- C₈H₁₂N₂NiO₄S₂ (space group P2₁): ML-r²SCAN+rVV10 shifted to the HSE06 gap refractive index at long wavelengths 1.7
- CsHgGeSe3 (space group C2/m): ML-r²SCAN+rVV10 shifted to the HSE06 gap refractive index at long wavelengths 2.4
- GaY(InO₃)₂ (space group R-3): ML-r²SCAN shifted to the HSE06 gap refractive index at long wavelengths 2.0
- FrYSnCl₆ (francium yttrium tin chloride) (space group P-1): ML-r²SCAN+rVV10 shifted to the HSE06 gap refractive index at long wavelengths 1.8
- YO(BrO3) (space group Aem2): ML-r²SCAN+rVV10 shifted to the HSE06 gap refractive index at long wavelengths 1.9
- Ca₃CoTiO₆ (calcium cobalt titanium oxide) (space group C2/c): ML-r²SCAN+U shifted to the HSE06 gap refractive index at long wavelengths 2.0
- C38H30Br2O2P2Ru (space group P-1): ML-r²SCAN+rVV10 shifted to the HSE06 gap refractive index at long wavelengths 1.9
- SrBiO₂Cl (space group I4mm): ML-r²SCAN+rVV10 shifted to the HSE06 gap refractive index at long wavelengths 2.0
- InAsF₆ (space group R-3m): ML-r²SCAN+rVV10 shifted to the HSE06 gap refractive index at long wavelengths 1.59
- C7H6HgI2N2 (space group P21/c): ML-r²SCAN+rVV10 shifted to the HSE06 gap refractive index at long wavelengths 2.0
- Ba₂SrTeO₆ (space group Fm-3m): ML-r²SCAN+U shifted to the HSE06 gap refractive index at long wavelengths 1.9
- LiMg2AlF8 (space group P-421m): ML-r²SCAN shifted to the HSE06 gap refractive index at long wavelengths 1.38
- Ba8MgNa6O20 (space group P1): ML-r²SCAN+U shifted to the HSE06 gap refractive index at long wavelengths 1.8
- InAg₂O₄ (indium silver oxide) (space group C2/c): ML-r²SCAN shifted to the HSE06 gap refractive index at long wavelengths 3.0
- K₈Sb₂Se (space group Immm): ML-r²SCAN+rVV10 shifted to the HSE06 gap refractive index at long wavelengths 2.4
- distrontium divanadate (space group C2/m): ML-r²SCAN shifted to the HSE06 gap refractive index at long wavelengths 1.9
- Rb₂TlBi₂F₁₀ (rubidium thallium bismuth fluoride) (space group Pmmm): ML-r²SCAN shifted to the HSE06 gap refractive index at long wavelengths 1.7
- Sr₁₂HfGe₅O₆ (space group P31m): ML-r²SCAN shifted to the HSE06 gap refractive index at long wavelengths 3.1
- Ag₂KVF₆ (silver potassium vanadium fluoride) (space group R-3m): ML-r²SCAN+U shifted to the HSE06 gap refractive index at long wavelengths 1.58
- CsRbGeTeSe₂ (space group R3c): ML-r²SCAN+rVV10 shifted to the HSE06 gap refractive index at long wavelengths 2.2
- AlSF₇ (space group Pc): ML-r²SCAN+rVV10 shifted to the HSE06 gap refractive index at long wavelengths 1.44
- Ba2N2I (space group C2/c): ML-r²SCAN shifted to the HSE06 gap refractive index at long wavelengths 2.8
- BaSc₂WO₇ (barium scandium tungsten oxide) (space group P2₁/c): ML-r²SCAN shifted to the HSE06 gap refractive index at long wavelengths 2.1
- PtSiP (space group P21): ML-r²SCAN shifted to the HSE06 gap refractive index at long wavelengths 4.4